- Tb4V9Si3O24 [P2/m]: ML-r2SCAN+U (remark: 4f levels left out) estimated electronic band gap 0.4 eV
- LaGa7AgPd [I4/mmm, No. 139]: ML-r2SCAN plasma energy 4.7 eV
- amorphous In85Mo9Ga6 oxide: ML-r2SCAN+rVV10 (remark: a learned potential made the glass) mass per unit volume 6.7 g cm⁻³
- a-ZrO2/crystalline BeTaC2 interface: ML-r2SCAN (remark: a learned potential made the glass) W_sep (unrelaxed) 3.2 J/m²